formula, symmetry, functional, shear modulus [GPa]
rhombohedral SnSc₂S, No. 166, ML-GGA-PBEsol, 39
tetragonal Pt₃VCa₂Si₄, No. 115, ML-r2SCAN meta-GGA, 49
orthorhombic Ga₂Au₁₁Co₁₃, No. 65, ML-r2SCAN meta-GGA, 40
rhombohedral Ni₁₇Zn₂, No. 166, ML-r2SCAN meta-GGA, 95
orthorhombic AlPd₂Sr, No. 59, ML-r2SCAN meta-GGA, 24
tetragonal ZrTa₃TiSi₃Pd, No. 123, ML-r2SCAN meta-GGA, 98
MgRu8Ga23, R-3m, ML-r2SCAN meta-GGA, 45
trigonal SiAsTe, No. 164, ML-r2SCAN+rVV10, 20
monoclinic RhAg₃Ti₆Zr₂, No. 9, ML-r2SCAN meta-GGA, 48
tetragonal MgFeRhNb, No. 119, ML-r2SCAN meta-GGA, 62
MnOsGe, C2/m, ML-r2SCAN meta-GGA, 83
rhombohedral RhSnLa₅AcSr, No. 166, ML-GGA-PBEsol, 15
monoclinic Bi₃AlLu₄Ho₄O₁₈, No. 9, ML-r2SCAN meta-GGA, 61
Fe6Br13F, Aea2, ML-r2SCAN+rVV10, 8
orthorhombic GaAl₃SiO₈, No. 59, ML-r2SCAN meta-GGA, 100
monoclinic WCu₃InCrO₈, No. 10, ML-r2SCAN+U, 55